Surrogate-model predictions

| Compound | Theory | Remark | Work of separation [J/m²] |
|---|---|---|---|
| PdAs<sub>2</sub>(110)/TlBiS<sub>2</sub>(10-14) | ML-r2SCAN+rVV10 | this method failed a lab check: work of separation | 0.76 |
| P6222 NbSi2(10-11) on P63/mmc MnTe(10-10) | ML-r2SCAN+rVV10 | this method failed a lab check: work of separation | 1.27 |
| t-ZrO<sub>2</sub>(100)/HfO<sub>2</sub>(010) [Pbca] | ML-r2SCAN+rVV10 | - | 2.09 |
| BiFeO<sub>3</sub>(11-20)/WSe<sub>2</sub>(0001) | ML-r2SCAN+rVV10 | - | 0.4 |
| ThIr<sub>5</sub>(10-10)/MgPSe<sub>3</sub>(0001) | ML-r2SCAN+rVV10 | this method failed a lab check: work of separation | 2.2 |
| PtSn<sub>2</sub>(111)/Pt(100) | ML-r2SCAN+rVV10 | - | 2.93 |
| NiAl(110)/lithiophosphate-type Li<sub>3</sub>PO<sub>4</sub>(010) | ML-r2SCAN+rVV10 | this method failed a lab check: a work of adhesion's change between two substrates | 0.58 |
| GaAs(110)/Ca<sub>3</sub>GeO(121) | ML-r2SCAN+rVV10 | - | 1.13 |